These calculated values have been blurred a little, so none is exact.

Evaluating the electron barrier from PbFI into PtSeS for monolayer PtSeS stacked on monolayer PbFI with approximate r²SCAN+rVV10 with HSE06 band edges gives -0.56 eV.
The short answer is that the approximate HSE06 metastable (4+/3+) charge transition level below the CBM for a Sn_Zn-V_O pair in wurtzite zinc(II) oxide (P63mc) (remark: Sn_Zn–v_O(+4) may not be converged) is about 2.01 eV.
The electron barrier from In0.125Ga0.875Sb into In0.125Al0.1875Ga0.6875Sb for the InxGa1−xSb (x = 0.125)–In0.125Al0.1875Ga0.6875Sb heterointerface on a (001) GaSb substrate, according to approximate HSE06+SOC, is 0.1 eV.
Q: What is the approximate r2SCAN dopant energy at the interface relative to that in bulk In0.5Ga0.5P for the Be-for-Ga or Be-for-In substitution at the heterointerface of In0.5Ga0.5P on (001)-oriented GaAs (1.56 × 10¹⁴ atoms per square centimeter)? A: -0.24 eV.
Approximate LDA (VASP) | a Σ5(210) grain boundary in Co with B in hole 1 | E_seg per defect | about -1.80 eV
Modelling Pnma NiGe(001) on R-3m Bi2Se3(0001) (remark: this method failed a lab check: a barrier's change between two metals on one substrate) with approximate r²SCAN+rVV10 with HSE06 band edges, one finds that the n-type Schottky barrier is -0.62 eV.
Approximate HSE06 puts the shift of the VBO and CBO (In0.25Ga0.75N − GaN) for Sc in place of Ga or In at the interface of In0.25Ga0.75N on GaN(0001) (2.85×10¹⁴ per cm²) (remark: a nearly equal site gives another shift) at about 0.1 eV.
Result for Ga on Zn's site next to Ga on Zn's site in wurtzite ZnO (P63mc), approximate HSE06 level, Eb for neutral defects (positive = bound): -0.8 eV.
